Q: What does ML-HSE06 with spin–orbit coupling give for the Al0.75Ga0.25P–GaAs heterointerface (substrate: InP(001)) (remark: this method failed a lab check)?
A: The CBM of the second layer relative to the first layer is -0.07 eV.

Q: What does ML-HSE06 with spin–orbit coupling give for Mg0.125Cd0.1875Zn0.6875O/Mg0.25Cd0.0625Zn0.6875O on GaN(0001) (remark: this method failed a lab check)?
A: The CBM of the second layer relative to the first layer is 0.45 eV.